Within ML-r²SCAN, the (12̄0) facet of Y₁₃C₆₇ in P1̄ is found to have an adsorption energy of H by r2SCAN of -0.48 eV.